Compound; Space group; Case; Theory; Remark; Result
Mg-Cu-Al compound MgCu3Al9; C2/m; Al vacancy (V_Al) diffusion, path: the easiest; ML-r2SCAN on a learned potential's paths; -; migration barrier Em 0.5 eV
Sc2NbC3; P-3m1; -; ML-r2SCAN+rVV10; -; G-modulus 140 GPa
Cs4Sc6Tl2Te9Se3; R-3m; (01-12) face; ML-r2SCAN; -; ionization energy 4.3 eV
Mo8AsWO26; C2/c; neutral W vacancy, W-rich conditions; ML-r2SCAN; -; formation energy 8.4 eV
Mg3Ga6CoRh2; P4/mmm; -; ML-r2SCAN+rVV10; -; bulk modulus B 102 GPa
In0.1875Al0.8125N/In0.375Ga0.625N heterojunction (substrate: GaN(0001)); -; -; ML-HSE06 + SOC; this method failed a lab check; VBM of In0.1875Al0.8125N relative to In0.375Ga0.625N -0.7 eV
CuMg2Ta2O8; C2/c; -; ML-HSE06; -; estimated electronic band gap 3.7 eV
strontium scandium niobium nitride SrScNb2N2; P63/mmc; neutral N vacancy, N-rich conditions; ML-r2SCAN; -; formation energy 4.0 eV
indium tin fluoride InSnF7; I-42d; -; ML-r2SCAN0; -; total (electronic + ionic) dielectric constant 7
CoAlB metallic glass (atomic ratio Co:Al:B = 46:17:37); -; -; ML-r2SCAN; "a learned potential made the glass; the modulus is about 15% above a fully relaxed glass's"; elastic modulus 211 GPa
titanium barium boride Ti3BaB5; R32; -; ML-PBEsol; -; electron-phonon resistivity at 300 K 20 micro-ohm cm
SrNbWO6; P-1; (01-1) surface; ML-PBEsol; -; surface energy 0.7 J/m2
PaSe2S; P21/m; -; ML-r2SCAN+rVV10; -; formation enthalpy -1.5 eV/atom
a-Sn–In–Ge–O (25.3 at.% Sn, 5.1 at.% In, 3.8 at.% Ge and 65.8 at.% O); -; -; ML-r2SCAN+rVV10; a learned potential made the glass; elastic modulus 120 GPa
Ca3Zn9Si2; Immm; -; ML-r2SCAN; -; formation enthalpy -0.3 eV/atom
WSO6; P21; (10-2) face; ML-r2SCAN+U; -; ionization energy 9.3 eV
calcium metaplumbate; P63/mmc; -; ML-r2SCAN+U; -; hole effective mass mh* 2.2 m_e
radium molybdenum oxide RaMoO4; Ama2; Ra vacancy (V_Ra) diffusion, ion charge: 2, path: the easiest; ML-HSE06 on a learned potential's paths; -; migration barrier Em 1.1 eV
La-Nd-Pt compound La9Nd3Pt10; Pmm2; -; ML-PBEsol; -; bulk modulus B 82 GPa
film of rhombohedral HgIn(10-14) on rhombohedral Sb(0001); -; -; ML-r2SCAN+rVV10; this method failed a lab check; interfacial work of separation 0.6 J/m2
film of cubic RbI(100) on kesterite Cu2ZnSnS4(100); -; -; ML-r2SCAN+rVV10; this method failed a lab check; interfacial work of separation 0.2 J/m2
niobium gallium boride NbGa3B2; P-3m1; -; ML-r2SCAN; -; Drude plasma frequency 4.8 eV
yttrium terbium zirconium phosphide YTbZr2P4; P2/m; -; ML-r2SCAN; -; Drude plasma frequency 4.9 eV
yttrium cobalt silicide YCo9Si4; I4/mcm; (101) face; ML-r2SCAN; -; WF 4.0 eV
Cu-Mg compound Cu8Mg3; R-3m; pair of Cu_Mg and Mg_Cu antisite defects, charge: 0; ML-r2SCAN; -; site-exchange energy for two neighboring atoms 0.3 eV
a-Al–Y–Zr–O (20.5 at.% Al, 12 at.% Y, 6.2 at.% Zr and 61.2 at.% O); -; -; ML-r2SCAN+rVV10; a learned potential made the glass; elastic modulus 130 GPa
CdSb2S4; C2/m; -; ML-r2SCAN+rVV10; -; G-modulus 14 GPa
La2Ta2O7Cl2; P42/m; -; ML-r2SCAN; -; estimated electronic band gap 3.5 eV
HgCdTeSe; C2; Se self-interstitial, growth conditions most conducive to defect formation; ML-r2SCAN with HSE06 band edges; further charges may be stable; formation energy with the Fermi level at midgap 1.3 eV
a-GeAsSe (atomic ratio Ge:As:Se = 8:19:73); -; -; ML-r2SCAN+D3; a learned potential made the glass; estimated bandgap without tail states 1.7 eV
zinc titanium molybdenum oxide Zn4TiMo3O12; Cm; -; ML-r2SCAN; -; electronic dielectric permittivity εel (r2SCAN meta-GGA) 6.2
B0.8La0.2O1.5/single-layer WS2 stack; -; -; ML-r2SCAN with hybrid band edges; "a learned potential made the glass; this method failed a lab check"; electron barrier height 3.0 eV